Estimates, from a fitted model

Table. ML-estimated lattice thermal conductivity [W/(m K)].
FeGa$_{0.03}$P$_{0.97}$ (iron gallium phosphide): 11.3
intermetallic HfCoBi: 8.7
intermetallic LuSnPt: 4.05
intermetallic Dy$_{5}$Co$_{2}$Sn$_{4}$: 2.73
ZrCo$_{0.85}$Ir$_{0.15}$Sb (zirconium cobalt iridium antimonide) [F$\bar{4}$3m]: 9.6
KP3: 1.55
CuBiWC (copper bismuth tungsten carbide) [P4/nmm]: 6.5
TbTlSe$_{2}$ (terbium thallium selenide): 1.11
Tb$_{2}$Ni$_{3}$Cu$_{9}$P$_{7}$ (terbium nickel copper phosphide): 2.46
Ta$_{0.81}$Co$_{0.98}$Cd$_{0.02}$Sb (tantalum cobalt cadmium antimonide): 2.70
Ca$_{5}$Ga$_{2}$Sb$_{6}$ (calcium gallium antimonide): 1.20
Zn$_{3}$Sb$_{2}$Ru$_{2}$: 2.46
FeSb$_{2}$S: 3.98
Nb$_{0.8}$RhGe$_{0.1}$Sb$_{0.9}$: 3.19
Ba$_{0.564}$Yb$_{0.376}$Fe$_{4}$Sb$_{12.07}$ (barium ytterbium iron antimonide): 1.39
YbRu$_{3}$CdSb$_{3}$As$_{3}$: 2.35
K$_{1.04}$Rb$_{1.96}$Sb$_{2}$Au$_{3}$: 0.52
Cs$_{4}$Hf$_{3}$S$_{16}$ (cesium hafnium sulfide): 1.45
CuGePd2 [Pmmm]: 2.06
Tb$_{0.5}$Nd$_{0.5}$Sc$_{0.9}$Sb (terbium neodymium scandium antimonide): 4.13
intermetallic DyGaIr: 3.87
K$_{0.03}$Rb$_{0.97}$HoS$_{2}$ (potassium rubidium holmium sulfide): 2.94
intermetallic Cu$_{4}$InBa: 1.91
intermetallic CrGa$_{2}$Sn: 3.26